# ML estimates for known or invented materials (not calculations)

| Formula | Functional | Remark | Result |
|---|---|---|---|
| ZnSe(100)/GaS(0001) interface | ML-r2SCAN+rVV10 with HSE06 band edges | - | VBO (ZnSe relative to GaS) 1.09 eV |
| R-3m MgCN2(01-12) on Pnma Sb2S3(101) | ML-r2SCAN+rVV10 with HSE06 band edges | - | VBO (MgCN<sub>2</sub> relative to Sb<sub>2</sub>S<sub>3</sub>) -0.27 eV |
| LiTaO<sub>3</sub>(11-20)/HfS<sub>2</sub>(0001) interface | ML-r2SCAN+rVV10 with HSE06 band edges | - | VBO (LiTaO<sub>3</sub> relative to HfS<sub>2</sub>) -1.79 eV |
| NaF(100)/BaMg<sub>2</sub>Bi<sub>2</sub>(10-11) interface | ML-r2SCAN+rVV10 with HSE06 band edges | - | VBO (NaF relative to BaMg<sub>2</sub>Bi<sub>2</sub>) -6.61 eV |
| tetragonal PbTiO<sub>3</sub>(100)/InGaO<sub>3</sub>(0001) interface | ML-r2SCAN+rVV10 with HSE06 band edges | - | VBO (PbTiO<sub>3</sub> relative to InGaO<sub>3</sub>) 1.61 eV |
| RbTmO<sub>2</sub>(0001)/4H SiC(0001)A interface | ML-r2SCAN+rVV10 with HSE06 band edges | 4f levels left out | VBO (RbTmO<sub>2</sub> relative to SiC) 1.32 eV |
| P4/nmm SnO(001) on F-43m LiZnN(110) | ML-r2SCAN+rVV10 with HSE06 band edges | - | VBO (SnO relative to LiZnN) 0.30 eV |
| Fm-3m BaF2(110) on Fm-3m BaS(100) | ML-r2SCAN+rVV10 with HSE06 band edges | - | VBO (BaF<sub>2</sub> relative to BaS) -4.42 eV |